Learned estimates of DFT results (not simulated directly).

We ran ML-r2SCAN on NbCrP (P6̄2m) and found that its visible light transmission (VLT) through a 10 nm film is 18.3 %.

We ran ML-r2SCAN on MgTa6Cu5 (Immm) and found that its visible light transmission (VLT) through a 10 nm film is 24.8 %.

When Sc₃Mo₂Si₃ (P6₃/mcm) is calculated with ML-r2SCAN, the visible light transmission (VLT) through a 10 nm film is 22.2 %.

When Mg2ZrRh9 (P4/mmm) is calculated with ML-r2SCAN, the visible light transmission (VLT) through a 10 nm film is 19.3 %.

We ran ML-r2SCAN on BaGa4Al2 (I4/mmm) and found that its visible light transmission (VLT) through a 10 nm film is 11.8 %.

We ran ML-r2SCAN on Ca₄Ir₃Ge (R3̄m) and found that its visible light transmission (VLT) through a 10 nm film is 35.0 %.

We ran ML-r2SCAN on Ca₂PdPt₃P₄ (P4̄m2) and found that its visible light transmission (VLT) through a 10 nm film is 44.6 %.

We ran ML-r2SCAN on Ca2Ag12In5 (R-3m) and found that its visible light transmission (VLT) through a 10 nm film is 31.4 %.

When Sr3CaRh8 (R3m) is calculated with ML-r2SCAN, the visible light transmission (VLT) through a 10 nm film is 27.1 %.

We ran ML-r2SCAN on Pr₂Rh₂Al (P3̄) and found that its visible light transmission (VLT) through a 10 nm film is 22.9 %.

We ran ML-r2SCAN on MnZrTiSe₄ (Cm) and found that its visible light transmission (VLT) through a 10 nm film is 51.2 %.

We ran ML-r2SCAN on LaCr2Ge2 (I4/mmm) and found that its visible light transmission (VLT) through a 10 nm film is 23.3 %.

We ran ML-r2SCAN on BaCa₂YIn₄ (R3̄m) and found that its visible light transmission (VLT) through a 10 nm film is 24.7 %.

We ran ML-r2SCAN on TiOs₂Be (Fm3̄m) and found that its visible light transmission (VLT) through a 10 nm film is 34.4 %.

When YAlZn4 (F-43m) is calculated with ML-r2SCAN, the visible light transmission (VLT) through a 10 nm film is 12.8 %.

When Ce₅Ga₄Br₄ (I4/mcm) is calculated with ML-r2SCAN+rVV10, the visible light transmission (VLT) through a 10 nm film is 35.7 %.